Surrogate-model predictions

Pb(111) on N-ended Ta2N(11−21) (ε-Fe2N structure); ML-estimated r2SCAN+rVV10 (remark: this method has passed no lab check, and failed one on pairs that react); work of separation: 0.93 J/m²
cubic ZrMo2 (110) grown on cubic TiRu (100); ML-estimated r2SCAN+rVV10; work of separation: 5.18 J/m²
hexagonal Ti3Se4 (10-10) grown on cubic Y3Al5O12 (110); ML-estimated r2SCAN+rVV10 (remark: this method failed a lab check: work of separation); work of separation: 1.99 J/m²
cubic ScPd3 (100) grown on hexagonal Ru (10-10); ML-estimated r2SCAN+rVV10; work of separation: 4.42 J/m²
hexagonal Cr2AlC (0001) grown on rhombohedral InF3 (0001); ML-estimated r2SCAN+rVV10 (remark: this method failed a lab check: work of separation); work of separation: 2.54 J/m²
α-Al (100) grown on cubic ScAuSn (100); ML-estimated r2SCAN+rVV10 (remark: this method failed a lab check: work of separation); work of separation: 2.12 J/m²
tetragonal HfSiS (001) grown on tetragonal TaMoN (001); ML-estimated r2SCAN+rVV10; work of separation: 0.95 J/m²
tetragonal AgGaS2 (110) grown on rhombohedral RbDyS2 (10-11); ML-estimated r2SCAN+rVV10; work of separation: 0.5 J/m²
cubic SrPd2 (110) grown on CsCl-type PrCd (110); ML-estimated r2SCAN+rVV10; work of separation: 2.5 J/m²
tetragonal ZnF2 (101) grown on perovskite YCrO3 (001); ML-estimated r2SCAN+rVV10; work of separation: 1.47 J/m²
orthorhombic Pd3Te2 (021) grown on orthorhombic Cr3C2 (001); ML-estimated r2SCAN+rVV10; work of separation: 2.93 J/m²
cubic NbN (100) grown on orthorhombic TiGe2 (111); ML-estimated r2SCAN+rVV10; work of separation: 1.51 J/m²
orthorhombic PtSi (011) grown on CdSb-type ZnAs (001); ML-estimated r2SCAN+rVV10 (remark: this method failed a lab check: work of separation); work of separation: 1.61 J/m²
CuZn (110) on a ZrC (110) (rock salt type) substrate; ML-estimated r2SCAN+rVV10 (remark: this method has passed no lab check, and failed one on pairs that react); work of separation: 3.25 J/m²
Pnma FeB(210) on Pnma CsPbBr3(010); ML-estimated r2SCAN+rVV10 (remark: this method failed a lab check: work of separation); work of separation: 0.74 J/m²
hexagonal Mg (0001) grown on monoclinic Co2Al9 (101); ML-estimated r2SCAN+rVV10; work of separation: 2.06 J/m²
Fm-3m BaO(100) on Pnma PrScO3(101); ML-estimated r2SCAN+rVV10; work of separation: 1.9 J/m²
cubic Mo3Ga (110) grown on cubic Nb3Pt (110); ML-estimated r2SCAN+rVV10; work of separation: 6.26 J/m²
face-centered cubic Ni (111) grown on tetragonal La2O2Te (101); ML-estimated r2SCAN+rVV10 (remark: this method failed a lab check: work of separation); work of separation: 0.92 J/m²
trigonal Ag2F (10-10) grown on trigonal BaZnO2 (01-12); ML-estimated r2SCAN+rVV10 (remark: this method failed a lab check: work of separation); work of separation: 1.42 J/m²
I4/mmm In(001) on P-62m Pd2Ge(10-10); ML-estimated r2SCAN+rVV10; work of separation: 2.14 J/m²
kagome CoSn (20-21) grown on face-centered cubic Ni (111); ML-estimated r2SCAN+rVV10; work of separation: 3.18 J/m²
Pm-3m ZrRh3(100) on R-3m PdCoO2(0001); ML-estimated r2SCAN+rVV10; work of separation: 5.17 J/m²
cubic HfC (100) grown on orthorhombic AlGaN2 (010) [wurtzite (10-10)]; ML-estimated r2SCAN+rVV10 (remark: this method failed a lab check: work of separation); work of separation: 1.71 J/m²
hexagonal YB2 (10-11) grown on cubic BaSnO3 (110); ML-estimated r2SCAN+rVV10 (remark: this method failed a lab check: work of separation); work of separation: 3.26 J/m²
Fm-3m Be2C(111) on R-3m TlErS2(0001); ML-estimated r2SCAN+rVV10; work of separation: 0.25 J/m²
tetragonal AgLaOS (001) grown on tetragonal Cu2S (101); ML-estimated r2SCAN+rVV10; work of separation: 1.34 J/m²
orthorhombic Cu2GeTe3 (121) grown on tetragonal CdAs2 (110); ML-estimated r2SCAN+rVV10 (remark: this method failed a lab check: work of separation); work of separation: 0.8 J/m²
Ce (111) on a W2C (111) (ζ-Fe2N type) substrate; ML-estimated r2SCAN+rVV10 (remark: this method has passed no lab check, and failed one on pairs that react); work of separation: 3.69 J/m²
tetragonal WB (001) grown on cubic AlSb (110); ML-estimated r2SCAN+rVV10 (remark: this method failed a lab check: work of separation); work of separation: 1.64 J/m²
P-3m1 PdTe2(0001) on Fm-3m YH2(110); ML-estimated r2SCAN+rVV10; work of separation: 1.81 J/m²
rock-salt HgPo (110) grown on rhombohedral BiAlO3 (11-20); ML-estimated r2SCAN+rVV10 (remark: this method failed a lab check: work of separation); work of separation: 0.73 J/m²